To the reader: each result here is what a machine-learned model estimates the named functional would give, not a calculation or measurement. Some random noise has been added.

The short answer is that the ML-estimated HSE06 binding energy (positive if they attract) (between neutral defects) for a complex of a hafnium interstitial defect and selenium-site tellurium in zinc-blende ZnSe is 0.23 eV.
This section concerns a substitutional Ti impurity at the Ga site complexed with a Ga vacancy in InGaZnO4 (No. 10, an ordered alloy), whose complex binding energy for neutral defects (positive if bound) in ML-estimated HSE06 is 2.89 eV.
[ML-estimated HSE06] The binding energy of the complex for neutral pair from neutral constituents (> 0 is attractive) for an aluminum–manganese defect pair (Al_{i}–Mn_{i}) in CuAu-I ordered InGaAs2 (#115, ordered alloy phase) is 1.5 eV.
For a system consisting of the La–H complex (La(Zn)–H(Te)) in cubic zinc telluride, the ML-estimated HSE06 binding energy (positive if they attract) (between neutral defects) is 2.0 eV.
At the ML-estimated HSE06 level, the binding energy of the complex (energy released on pairing) for neutral defects for molybdenum at an interstitial site paired with phosphorus at the silicon position in 4H-silicon carbide (P6₃mc, hexagonal) is 1.0 eV.
Here the binding energy Eb for neutral pair from neutral constituents (> 0 is attractive) for a complex of vanadium at an interstitial site and a Zr-for-Al substitution in corundum (Al2O3) is given by ML-estimated HSE06 as 0.8 eV.
Entry for Y on Sc's site next to interstitial Co in cubic Sc2O3 (Ia-3): ML-estimated HSE06 binding energy of the complex (neutral pair from neutral constituents, > 0 is attractive) = 0.8 eV.
For interstitial Mn next to interstitial Pd in 2H-MoS2 (P63/mmc), we find the ML-estimated HSE06 binding energy of the complex (neutral pair from neutral constituents, > 0 is attractive) to be 1.1 eV.
Here the binding energy (neutral pair from neutral constituents, positive means attraction) for the Li_{Zn}–Cr_{i} center in monoclinic InGaZnO4 (#10, modeled as an ordered alloy) is given by ML-estimated HSE06 as 4.1 eV.
If ML-estimated HSE06 is used for the calcium-phosphorus pair (CaHf–PO) in m-hafnium oxide, the resulting binding energy Eb (positive if bound) for neutral defects is 2.85 eV.
Density functional theory with ML-estimated HSE06 puts the binding energy (cost of moving the two defects far apart, all species neutral) for the bromine-on-S substitution and copper on the Mo sublattice in adjacent positions in the monolayer MoS2 lattice at 2.7 eV.
Q: What is the ML-estimated HSE06 binding energy (neutral defects, positive means attraction) for a chromium interstitial defect paired with a cobalt interstitial defect in α-quartz GeO2 (P3121, No. 152)? A: 1.5 eV.
With the ML-estimated HSE06 functional, the binding energy Eb for neutral pair from neutral constituents (positive = bound) for Ru replacing Y complexed with interstitial Mo in cubic yttrium(III) oxide (Ia-3) works out to about 3.9 eV.
